# Estimates from a network trained on simulations for known or invented materials (not first-principles results)

Crystal  Method  Remark  Reversible work per unit area to separate the interface into two free surfaces [J/m²]
CuZn (110) on SiO2 (100) (rutile type)  ML-r²SCAN+rVV10  this method failed a lab check  0.30
Co (0001) on MnP-type NiGe (011)  ML-r²SCAN+rVV10  this method failed a lab check  2.88
Cu (111) on Al-terminated 211 MAX-type Ti2AlC (0001)  ML-r²SCAN+rVV10  this method failed a lab check  3.29
Pd (111) on V-terminated aluminium diboride-type VB2 (0001)  ML-r²SCAN+rVV10  this method failed a lab check  5.44
Bi (0001) on B-terminated aluminium diboride-type VB2 (0001)  ML-r²SCAN+rVV10  this method failed a lab check  1.02
Ga (010) on rock salt-type MgO (001)  ML-r²SCAN+rVV10  this method failed a lab check  0.39
Ru (0001) on thortveitite-type Y2Si2O7 (110)  ML-r²SCAN+rVV10  this method failed a lab check  1.21
Ru(0001) on ZrO2-ended BaZrO3(001) (cubic perovskite structure)  ML-r²SCAN+rVV10  this method failed a lab check  1.43
W (110) on wurtzite-type GaN (10−10)  ML-r²SCAN+rVV10  this method failed a lab check  3.00
Cu (111) on α-MoB-type WB (110)  ML-r²SCAN+rVV10  this method failed a lab check  3.38
Pb (001) on Ti-terminated Mn5Si3-type Ti5Si3 (10−11)  ML-r²SCAN+rVV10  this method failed a lab check  1.91
TiAl (101) on SiC (11−20) (4H type)  ML-r²SCAN+rVV10  this method failed a lab check  3.33
Ce (111) on SnO2-terminated cubic perovskite-type BaSnO3 (001)  ML-r²SCAN+rVV10  this method failed a lab check  3.22
CuZn(110) on Y2Si2O7(110) (thortveitite structure)  ML-r²SCAN+rVV10  this method failed a lab check  0.80
Ag (001) on rock salt-type TaC (110)  ML-r²SCAN+rVV10  this method failed a lab check  2.54
Os(0001) on SrF2(111) (fluorite structure)  ML-r²SCAN+rVV10  this method failed a lab check  0.55
Cr(110) on Sb2O3(100) (valentinite structure)  ML-r²SCAN+rVV10  this method failed a lab check  0.96
Pd (001) on orthorhombic perovskite-type LaInO3 (010)  ML-r²SCAN+rVV10  this method failed a lab check  2.10
Ga (010) on M′-fergusonite-type YTaO4 (−111)  ML-r²SCAN+rVV10  this method failed a lab check  0.69
Fe (110) on β-YF3-type YF3 (010)  ML-r²SCAN+rVV10  this method failed a lab check  0.56
CuPd (110) on rock salt-type HfC (001)  ML-r²SCAN+rVV10  this method failed a lab check  2.85
Pd (111) on fluorite-type CoSi2 (110)  ML-r²SCAN+rVV10  this method failed a lab check  4.32
Cu (001) on orthorhombic perovskite-type CaTiO3 (001)  ML-r²SCAN+rVV10  this method failed a lab check  1.05
Tl(0001) on Nb2O5(111) (B-type pentoxide structure)  ML-r²SCAN+rVV10  this method failed a lab check  0.50
Re (0001) on wurtzite-type BeO (10−10)  ML-r²SCAN+rVV10  this method failed a lab check  0.88
Ta (110) on scheelite-type LiYF4 (112)  ML-r²SCAN+rVV10  this method failed a lab check  0.77
Ta(110) on Ti-ended TiB2(0001) (aluminium diboride structure)  ML-r²SCAN+rVV10  this method failed a lab check  5.16
Tl (0001) on TaN-terminated ε-Fe2N-type Ta2N (−12−11)  ML-r²SCAN+rVV10  this method failed a lab check  1.76
Be (0001) on N-terminated TaN (10−12) (tungsten carbide type)  ML-r²SCAN+rVV10  this method failed a lab check  2.20
Cu3Au (111) on zinc blende-type BP (110)  ML-r²SCAN+rVV10  this method failed a lab check  2.14
Na(110) on Zr-ended SrZrO3(101) (orthorhombic perovskite structure)  ML-r²SCAN+rVV10  this method failed a lab check  0.74
Pd (001) on Hf-terminated orthorhombic perovskite-type SrHfO3 (101)  ML-r²SCAN+rVV10  this method failed a lab check  1.60